Sr2CoNi2As3 (Immm), (100) surface by an ML model of the study of adsorption in HSE06+D4 (starting from r²SCAN's structures) → CO adsorption energy (HSE06+D4) -1.93 eV
Zr$_4$HfMgC$_6$(10$\bar{1}$4) surface (R$\bar{3}$m) by ML-RPBE → E$_{ad}$ of H using RPBE -1.20 eV
Zn$_3$Ti$_3$N(111) surface (Fd$\bar{3}$m) by ML-RPBE → E$_{ad}$ of O using RPBE -3.26 eV
Mn$_{12}$Ho(103) surface (I$\bar{4}$m2) by ML-RPBE → E$_{ad}$ of C using RPBE 0.97 eV
Ba9Zn6Cu6W2Se21O10 (Pmmm), (001) surface by ML-RPBE → E$_{ad}$ of H using RPBE -0.14 eV
Pd$_{14}$Co$_3$In$_7$(100) surface (I$\bar{4}$3m) by ML-RPBE → RPBE-calculated adsorption energy E$_{ads}$ for OH 0.14 eV
AuGaO2 (R-3m), (01-12) surface by ML-RPBE → E$_{ad}$ of Cl using RPBE 0.46 eV
AlMnPd$_2$(111) surface (Fm$\bar{3}$m) by ML-RPBE → RPBE-calculated adsorption energy E$_{ads}$ for OH -0.74 eV
MgAlNb$_6$(20$\bar{2}$1) surface (P$\bar{6}$m2) by ML-RPBE → E$_{ad}$ of H using RPBE -0.91 eV
ScGe$_3$As(101) surface (I4mm) by ML-r²SCAN → r2SCAN E$_{ad}$(OH) -1.11 eV
Au$_2$IrMg$_5$(001) surface (Pbam) by ML-RPBE → RPBE-calculated adsorption energy E$_{ads}$ for OH -1.25 eV
Ti$_2$B$_4$C(010) surface (Pbam) by ML-r²SCAN → r2SCAN E$_{ad}$(CO) -2.39 eV